{"compound": "a-Hf–Ca–O–N (34.6 at.% Hf, 2.6 at.% Ca, 44.6 at.% O and 18.2 at.% N)", "method": "ML-r2SCAN with HSE06's shift", "remark": "a learned potential made the glass; this method failed a lab check", "estimated Tauc gap [eV]": 3.68}
{"compound": "a-AlSnSe (atomic ratio Al:Sn:Se = 39:9:52)", "method": "ML-r2SCAN with HSE06's shift", "remark": "a learned potential made the glass; this method failed a lab check", "estimated Tauc gap [eV]": 2.03}
{"compound": "amorphous Mg35Ni47Te13S5", "method": "ML-r2SCAN with HSE06's shift", "remark": "a learned potential made the glass; this method failed a lab check", "estimated Tauc gap [eV]": 2.47}
{"compound": "amorphous Al66Ge34 oxide", "method": "ML-r2SCAN with HSE06's shift", "remark": "a learned potential made the glass; this method failed a lab check", "estimated Tauc gap [eV]": 4.64}